Values estimated by a neural network for known or invented materials (not calculations):

Formula & Functional & Density ρ [g/cm^3] \\
\hline
a-Ge8Si10Se82 (at.%) & an ML model of a learned potential & 3.7 \\
a-Ge32Si7S61 (at.%) & an ML model of a learned potential & 2.8 \\
amorphous As62Sr38 oxide & an ML model of a learned potential & 4.1 \\
a-(Al2O3)0.562(Ta2O5)0.21(La2O3)0.133(SiO2)0.095 & an ML model of a learned potential & 4.9 \\
a-Si7As11Te55Se27 (at.%) & an ML model of a learned potential & 4.9 \\
a-(SiO2)0.718(Y2O3)0.212(Sc2O3)0.071 & an ML model of a learned potential & 3.4 \\
amorphous Ge24Si32Sb31Te13 & an ML model of a learned potential & 4.9 \\
amorphous La52Ga39Y9 oxide & an ML model of a learned potential & 5.4 \\
amorphous Sb92Ta8 oxide & an ML model of a learned potential & 4.6 \\
amorphous Si84Mg16 oxynitride with 37% N & an ML model of a learned potential & 2.7 \\
a-(SrO)0.516(GeO2)0.385(Y2O3)0.099 & an ML model of a learned potential & 4.4 \\
amorphous La49Sb42Al9 oxide & an ML model of a learned potential & 5.3 \\
a-Ga24Si13Se45S18 (at.%) & an ML model of a learned potential & 3.7 \\
amorphous Sb oxynitride with 12% N & an ML model of a learned potential & 4.9 \\
amorphous Ge18Se71S11 & an ML model of a learned potential & 3.8 \\
amorphous Ge45Si8Te27Se20 & an ML model of a learned potential & 4.8 \\
a-Ge6Si9Sb28Se57 (at.%) & an ML model of a learned potential & 4.6 \\
amorphous Ge24As18Si6Se52 & an ML model of a learned potential & 4.2 \\
a-Si0.47La0.23Mg0.23Ti0.07O1.143N0.341 & an ML model of a learned potential & 3.9 \\
amorphous Y51Si49 oxide & an ML model of a learned potential & 3.9 \\
amorphous Ge53Se47 & an ML model of a learned potential & 4.7 \\
a-Ge18As45Te20Se17 (at.%) & an ML model of a learned potential & 4.8 \\
a-(SiO2)0.538(MgO)0.286(Ta2O5)0.099(TiO2)0.077 & an ML model of a learned potential & 3.6 \\
a-Si0.9La0.1O1.593N0.238 & an ML model of a learned potential & 2.8 \\